Estimated by a model fitted to DFT

Task: estimate the ML-estimated r²SCAN+rVV10 result for a hexagonal Hf5Ge3 (10-10)/C15 ZrW2 (100) stack.
Answer: work of interfacial separation 4.4 J/m2

Q: What does ML-estimated r²SCAN+rVV10 give for an AlB2-type YSi2 (10-11)/cubic SrO (100) stack (remark: this method failed a lab check: work of separation)?
A: The work of interfacial separation is 0.7 J/m2.

Task: estimate the ML-estimated r²SCAN+rVV10 result for a cubic Ir (100)/cubic InAs (110) stack (remark: this method failed a lab check: work of separation).
Answer: work of interfacial separation 3.2 J/m2

Task: estimate the ML-estimated r²SCAN+rVV10 result for a bcc Nb (100)/C15 NdPt2 (100) stack.
Answer: work of interfacial separation 3.9 J/m2

Q: What does ML-estimated r²SCAN+rVV10 give for Fd-3m YNi2(111) on Pm-3m TmTl(111)?
A: The work of interfacial separation is 3.1 J/m2.

Q: What does ML-estimated r²SCAN+rVV10 give for a fcc Ag (100)/tetragonal TlInSe2 (110) stack (remark: this method failed a lab check: work of separation)?
A: The work of interfacial separation is 1 J/m2.

Task: estimate the ML-estimated r²SCAN+rVV10 result for a monoclinic Pd7Se2 (100)/fluorite CaF2 (110) stack (remark: this method failed a lab check: work of separation).
Answer: work of interfacial separation 0.4 J/m2

Q: What does ML-estimated r²SCAN+rVV10 give for a tetragonal YSi2 (103)/hexagonal TaB2 (0001) stack?
A: The work of interfacial separation is 3.7 J/m2.